Q: What does ML-r²SCAN give for a dilute Au solute in Nb in Im-3m?
A: The solution energy referenced to the solute's elemental chemical potential is -0.66 eV.

Task: estimate the ML-r²SCAN result for a dilute solid solution of tantalum in Mn (manganese) in P6/mmm, no. 191.
Answer: solution energy referenced to the solute's elemental chemical potential 0.01 eV

Task: estimate the ML-r²SCAN+rVV10 result for a dilute solid solution of chromium in Sb (antimony) in R-3m, no. 166.
Answer: solution energy referenced to the solute's elemental chemical potential 1.01 eV

Q: What does ML-r²SCAN give for a dilute Ru solute in Pt in Fm-3m?
A: The solution energy referenced to the solute's elemental chemical potential is -0.08 eV.

Task: estimate the ML-r²SCAN result for a dilute solid solution of silicon in bcc chromium.
Answer: solution energy referenced to the solute's elemental chemical potential -0.51 eV

Task: estimate the ML-r²SCAN+rVV10 result for a dilute solid solution of vanadium in Bi (bismuth) in R-3m, no. 166.
Answer: solution energy referenced to the solute's elemental chemical potential 1.65 eV

Q: What does ML-r²SCAN give for a dilute solid solution of silicon in Ru (ruthenium) in P6₃/mmc, no. 194?
A: The solution energy referenced to the solute's elemental chemical potential is -0.48 eV.

Task: estimate the ML-r²SCAN result for a dilute solid solution of aluminum in omega-hafnium.
Answer: solution energy referenced to the solute's elemental chemical potential -0.53 eV

Q: What does ML-r²SCAN give for a dilute solid solution of tin in Ti (titanium) in P6₃/mmc, no. 194?
A: The solution energy referenced to the solute's elemental chemical potential is -1.10 eV.

Q: What does ML-r²SCAN give for a dilute solid solution of copper in Ir (iridium) in Fm-3m, no. 225?
A: The solution energy referenced to the solute's elemental chemical potential is 0.48 eV.

Q: What does ML-r²SCAN give for a dilute solid solution of antimony in La (lanthanum) in P6₃/mmc, no. 194?
A: The solution energy referenced to the solute's elemental chemical potential is -2.39 eV.